## C₂S₃O in C2/c, no. 15
ML-DFT-r2SCAN results
electronic part of the relative permittivity at the r²SCAN level: 3.85

## AlGaSb₂(001)/CuS interface
ML-r2SCAN with HSE06 band edges results
remark: this method failed a lab check
Schottky barrier height for electrons: 0.52 eV

## Cs₆Pb₃O₇ in P222₁, no. 17, O-site vacancy
ML-r2SCAN with HSE06 band edges results
remark: further charges may be stable
(+1/0) charge transition level above the VBM: 1.04 eV

## Sr₂Zn₂InAu₈N in I-42m, no. 121
ML-DFT-r2SCAN results
room-temperature resistivity: 37.0 μΩ·cm

## C₁₆H₁₆S₂ in P2₁/c, no. 14
ML-r2SCAN+rVV10 results
electron effective mass: 3.5 m_e

## TiOs on N-terminated diamond(001)
ML-r2SCAN with HSE06 band edges results
remark: this method failed a lab check
Schottky barrier height for electrons: 3.42 eV

## MgCd₂Se₃O₆ in Pna2₁, no. 33
ML-r2SCAN+rVV10 results
ΔHf: -1.32 eV/atom

## Ba₂Zr₇O₁₆ in R-3, no. 148, Nb on the Zr site
ML-DFT-HSE06 results
remark: further charges may be stable
(0/-1) charge transition level above the VBM: 4.70 eV

## Pu₃Zn₃GaIr₅ in C2, no. 5
ML-DFT-r2SCAN results
Drude plasma energy ħΩ_p: 1.79 eV

## amorphous Se-Sb-Ge-S (26 at.% Sb, 22 at.% Ge and 16 at.% S, balance Se)
an ML model of a learned potential results
dens.: 4.63 g/cm^3

## Sr₃GeS₄ (001) in Pmmm, no. 47
ML-r2SCAN+rVV10 results
surface energy: 0.47 J/m^2

## Sr2AgP in R-3m
ML-r2SCAN+rVV10 results
predicted bandgap energy: 0.83 eV

## HfCd₂Se₂S₂ in P2₁/m, no. 11
ML-DFT-HSE06 results
predicted bandgap energy: 1.60 eV

## YMg₂H₇ (100) in P4₁2₁2, no. 92
ML-DFT-r2SCAN results
E_vac − E_VBM: 5.73 eV

## EuTa₄V₃N₈ in C2/m, no. 12
ML-DFT-r2SCAN results
shear modulus: 167 GPa

## Ba12Ni6O25 in C222
ML-DFT-r2SCAN results
B0: 92 GPa

## C11H22INO2 in P21, Te on I's site, in the growth that favours it most
ML-r2SCAN with HSE06 band edges results
remark: further charges may be stable
defect formation energy at mid-gap: 1.18 eV

## Ba₄Zn in I4/mmm, no. 139
ML-r2SCAN+rVV10 results
B0: 11.3 GPa

## Ba8ErMg3NiOs3O24 in Cmcm
ML-DFT-r2SCAN results
remark: 4f levels left out
predicted bandgap energy: 0.00 eV

## Sr2HgP2 in I4/mmm
ML-DFT-r2SCAN results
static relative permittivity: 16.5

## Li₃FeF₈ in P1, no. 1
ML-PBEsol+U results
high-frequency dielectric constant: 2.82

## Ni₃VSeS₃ in R3m, no. 160
ML-DFT-HSE06 results
predicted bandgap energy: 0.89 eV

## NaCuF₃ (sodium trifluorocuprate) in P2₁/c, no. 14
ML-DFT-HSE06 results
predicted bandgap energy: 4.45 eV

## RbUS₃ in Pnma, no. 62
ML-HSEsol results
predicted bandgap energy: 1.83 eV